Machine-learning estimates, not calculations

According to ML-estimated r2SCAN+rVV10, Pm-3m NiAl(110) on P6222 TaGe2(10-11) has a work of separation of 2.56 J/m².
According to ML-estimated r2SCAN+rVV10, SnSe(100) [Pnma] covered by cubic SrHg(111) (remark: this method failed a lab check: work of separation) has a work of separation of 0.94 J/m².
At the ML-estimated r2SCAN+rVV10 level, cubic BAs(110) covered by cubic SmRh(110) (remark: this method failed a lab check: work of separation) shows a work of separation of 2.54 J/m².
At the ML-estimated r2SCAN+rVV10 level, trigonal PtSe2(0001) covered by orthorhombic YGe3(010) shows a work of separation of 1.87 J/m².
At the ML-estimated r2SCAN+rVV10 level, cubic PdAs2(100) covered by rhombohedral HgIn(10-14) shows a work of separation of 1.38 J/m².
At the ML-estimated r2SCAN+rVV10 level, cubic BN(110) covered by hexagonal Ti3AlC2(0001) (remark: this method failed a lab check: work of separation) shows a work of separation of 3.75 J/m².
According to ML-estimated r2SCAN+rVV10, rhombohedral KYS2(10-14) covered by rhombohedral CuGaO2(01-12) has a work of separation of 0.69 J/m².
According to ML-estimated r2SCAN+rVV10, trigonal MgO2H2(0001) covered by trigonal MgI2(0001) has a work of separation of 0.17 J/m².